Formula  Symmetry  Method  Resistivity times mean free path [×10⁻¹⁶ Ω m²]
Nb6HfGe6  P6/mmm, hexagonal  ML-r²SCAN  24.5
Mg5Pt2Al  Pbam  ML-r²SCAN  15.5